A fitted model's guesses for materials that may not exist

formula & symmetry & theory & vib. free energy (298 K) [meV per atom] \\
\hline
MgCdS2 & P3m1 & ML-r²SCAN & -10 \\
orthorhombic Al₂SrAs₂ & F222 & ML-r²SCAN & -16 \\
NbSrP & Pnma & ML-r²SCAN & -16 \\
orthorhombic AlMnB₂ & Amm2 & ML-r²SCAN & 67 \\
tetragonal AlGaCoO₄ & P4₁22 & ML-r²SCAN+U & 58 \\
monoclinic TiZrTe₄ & C2/m & ML-r²SCAN+rVV10 & -48 \\
hexagonal BaAsF₆ & P6₃/m & ML-r²SCAN & 2 \\
orthorhombic FeHfP & Pnma & ML-r²SCAN & 0 \\
trigonal CoZnCa₂Se₄O₁₆ & P31m & ML-r²SCAN+U & 41 \\
triclinic Co₄Sn₃LaO₁₂ & P1 & ML-r²SCAN+U & 36 \\
tetragonal SbCu₂GaSe₄ & I4̄2m & ML-r²SCAN+rVV10 & -45 \\
monoclinic GaAl₇P₇N & C2/c & ML-r²SCAN & 31 \\